Machine-learning estimates, not calculations

Calculations on the interstitial In atom with charge +3 in Cu2O (space group Pn-3m) (cuprite) with ML-estimated r2SCAN yield a migration enthalpy of 0.59 eV.

Calculations on substitutional Mo on the Ge sublattice diffusing with a Ge vacancy carrying total charge +1 in Ge (diamond-cubic) with ML-predicted HSE06 yield a diffusion barrier of 1.62 eV.

Calculations on the interstitial Mn atom in charge state +1 in SiC (space group P63mc) (4H) with ML-estimated r2SCAN yield a migration barrier of 2.86 eV.

With ML-HSE06, we obtain for mobile interstitial Pt in charge state 0 in SnO (tetragonal) a diffusion barrier of 0.82 eV.

Calculations on the -3 state of Zr-site Ta with an adjacent Zr vacancy in ZrO2 (tetragonal) with estimated HSE06 yield a migration barrier of 3.66 eV.

Calculations on hydrogen hopping via vacancies in Ni (space group Fm-3m) (fcc, on Ni's site, paired with a vacancy of Ni) with estimated r2SCAN yield a migration enthalpy of 0.85 eV.

With surrogate r2SCAN, we obtain for Ca migration by the interstitial mechanism in AlAs (space group F-43m) (zinc-blende, charge +2) a kinetic barrier to long-range diffusion of 1.56 eV.

With ML-predicted r2SCAN, we obtain for La hopping via vacancies in TaN (space group P-6m2) (WC-type, on N's site, paired with a vacancy of N) a rate-limiting migration barrier of 4.84 eV.

Calculations on the +2 state of Si on the O site paired with a O vacancy in α-Al2O3 with ML-estimated HSE06 yield a long-range migration barrier of 2.77 eV.

With surrogate r2SCAN, we obtain for Nb_Zn with a neighbouring V_Zn carrying total charge -1 in wurtzite ZnO a diffusion barrier of 1.52 eV.

With ML-estimated r2SCAN, we obtain for vacancy-mediated Pt_Si (V_Si partner) in NiSi2 (fluorite-type) an activation energy for migration of 1.87 eV.

With ML-estimated r2SCAN, we obtain for interstitial Pd diffusion in ZrSiO4 (space group I41/amd) (zircon-type, charge +1) a rate-limiting migration barrier of 0.39 eV.